hexagonal Ti(0001) on orthorhombic BaZnOS(011), coincidence cell 3 | ML-r2SCAN+rVV10 with HSE06 band edges (remark: this method failed a lab check) | n-type Schottky barrier: 0.9 eV
tetragonal YSi2(001) on cubic Li3Sb(100) | ML-r2SCAN+rVV10 with HSE06 band edges (remark: this method failed a lab check) | n-type Schottky barrier: 1.0 eV
Fm-3m Ag(100) on I-42d SiO2(101) | ML-r2SCAN+rVV10 with HSE06 band edges (remark: this method failed a lab check) | n-type Schottky barrier: 3.4 eV
hexagonal Re(10-10) on rhombohedral Zn2SiO4(11-20) | ML-r2SCAN+rVV10 with HSE06 band edges (remark: this method failed a lab check) | n-type Schottky barrier: 1.5 eV